- P63mc GaN(10-10) on P6/mmm YSi2(11-20), fit 2: ML-r2SCAN+rVV10 (remark: this method failed a lab check) work of separation W_sep 1.7 J m-2
- Pm-3m ScAl3(100) on P42/m PdS(101): ML-r2SCAN+rVV10 (remark: this method failed a lab check) work of separation W_sep 2.6 J m-2
- MgBe2N2(10-11)/Ag2ZnSnS4(001) junction: ML-r2SCAN+rVV10 (remark: this method failed a lab check) work of separation W_sep 0.6 J m-2
- Fd-3m Ge(100) on Pmc21 AlInN2(010) [wurtzite (10-10)]: ML-r2SCAN+rVV10 (remark: this method failed a lab check) work of separation W_sep 2.1 J m-2